# Predictions of a model fitted to DFT for real and hypothetical materials

With ML-r²SCAN, we obtain for La10AlGa3SnBi3 (Cmce) an unscreened plasma frequency ω_p from the r²SCAN functional of 1.29 eV.